Learned estimates of DFT results for possibly hypothetical materials (not simulated directly).

ML-DFT-HSE06 predicts that MoN$_{2}$O$_{2}$S$_{2}$ (C2/c) has an estimated band gap of 1.25 eV. ML-r2SCAN+rVV10 gives Ba$_{3}$Hg$_{2}$Mg$_{7}$Te$_{12}$ (R$\bar{3}$m) a mean electron effective mass of 0.31 electron masses. ML-r2SCAN with HSE06's shift gives amorphous 52.7Nb$_{2}$O$_{5}$-47.3WO$_{3}$ (mol%) (remark: a learned potential made the glass; this method failed a lab check) an estimated Tauc gap of 4.01 eV. ML-r2SCAN+rVV10 with HSE06 band edges gives the Ge(110) (Fd$\bar{3}$m)/CuAlTe$_{2}$(110) (I$\bar{4}$2d) interface a valence offset (film less substrate) of 0.86 eV. ML-r2SCAN+rVV10 gives C$_{4}$CeTh$_{3}$ (P4/mmm) an estimated band gap of 0.00 eV. ML-DFT-r2SCAN predicts that a neutral vacant Ta site in Ta$_{5}$Te$_{4}$ (I4/m) (in the tantalum-rich limit) has a formation energy of 0.85 eV. ML-r2SCAN+U predicts that ZnSc2PO6 (P1) has a mean electron effective mass of 3.2 electron masses. ML-DFT-r2SCAN predicts that IrRh$_{5}$W$_{2}$ (I4/mmm) has a formation energy of -0.22 eV per atom.